KTaxNb1−xO3 (x = 0.75)/Ba0.5Ca0.5Sn0.75Ti0.25O3 interface on KTaO3(001) | an ML model of a dielectric-dependent hybrid+SOC (remark: this method failed a lab check) | electron barrier from the first layer into the second 1.3 eV
K0.5Na0.5Ta0.25Nb0.75O3/CaHfO3 on NaNbO3(001) | an ML model of a dielectric-dependent hybrid+SOC (remark: this method failed a lab check) | electron barrier from the first layer into the second 3.3 eV
YxBi1−xScO3 (x = 0.5)/BiAlxSc1−xO3 (x = 0.25) interface on Sr0.5Pb0.5TiO3(001) | an ML model of a dielectric-dependent hybrid+SOC (remark: this method failed a lab check) | electron barrier from the first layer into the second -0.9 eV
β-(AlxGa1−x)2O3 (x = 0.375)/β-Al1.5In0.25Ga0.25O3 interface on β-Ga2O3(−201) | an ML model of a dielectric-dependent hybrid+SOC (remark: this method failed a lab check) | electron barrier from the first layer into the second 0.4 eV
Ba0.5Ca0.5Zr0.5Hf0.5O3/SrHfxSn1−xO3 (x = 0.75) interface on PbZr0.25Sn0.75O3(001) | an ML model of a dielectric-dependent hybrid+SOC (remark: this method failed a lab check) | electron barrier from the first layer into the second 0.7 eV
YScO3/K0.5Ag0.5TaO3 on BiScO3(001) | an ML model of a dielectric-dependent hybrid+SOC (remark: this method failed a lab check) | electron barrier from the first layer into the second -2.6 eV
SrSnxTi1−xO3 (x = 0.25)/BaTixGe1−xO3 (x = 0.75) interface on KTa0.25Nb0.75O3(001) | an ML model of a dielectric-dependent hybrid+SOC (remark: this method failed a lab check) | electron barrier from the first layer into the second -0.2 eV
β-AlxIn1−xGaO3 (x = 0.75)/β-Al1.25In0.5Ga0.25O3 interface on β-Al0.25Ga1.75O3(010) | an ML model of a dielectric-dependent hybrid+SOC (remark: this method failed a lab check) | electron barrier from the first layer into the second -0.1 eV
LaAlxY1−xO3 (x = 0.75)/YScO3 interface on SrTiO3(001) | an ML model of a dielectric-dependent hybrid+SOC (remark: this method failed a lab check) | electron barrier from the first layer into the second 0.5 eV
La0.5Bi0.5Ga0.25Sc0.75O3/BaZrxTi1−xO3 (x = 0.75) interface on PrScO3(001) | an ML model of a dielectric-dependent hybrid+SOC (remark: this method failed a lab check) | electron barrier from the first layer into the second -0.5 eV
BiScO3/SrHf0.75Sn0.25O3 on Ba0.5Pb0.5TiO3(001) | an ML model of a dielectric-dependent hybrid+SOC (remark: this method failed a lab check) | electron barrier from the first layer into the second 1.8 eV
KNbO3/BaZrO3 interface on KTa0.5Nb0.5O3(001) | an ML model of a dielectric-dependent hybrid+SOC (remark: this method failed a lab check) | electron barrier from the first layer into the second 2.1 eV
BaSnO3/CaSnO3 interface on NaNbO3(001) | an ML model of a dielectric-dependent hybrid+SOC (remark: this method failed a lab check) | electron barrier from the first layer into the second 1.3 eV
K0.5Ag0.5TaO3/SrHfO3 on SrSnO3(001) | an ML model of a dielectric-dependent hybrid+SOC (remark: this method failed a lab check) | electron barrier from the first layer into the second 2.3 eV
PbZrxHf1−xO3 (x = 0.5)/PbSnO3 interface on BaZr0.75Sn0.25O3(001) | an ML model of a dielectric-dependent hybrid+SOC (remark: this method failed a lab check) | electron barrier from the first layer into the second -0.8 eV
LaAlxSc1−xO3 (x = 0.5)/NaTaO3 interface on BiScO3(001) | an ML model of a dielectric-dependent hybrid+SOC (remark: this method failed a lab check) | electron barrier from the first layer into the second -2.2 eV